Crystal, Symmetry, Theory, High-frequency dielectric constant ε_∞ (r2SCAN)
LuKS2O8, "C2/c, #15", ML-DFT-r2SCAN, 2.6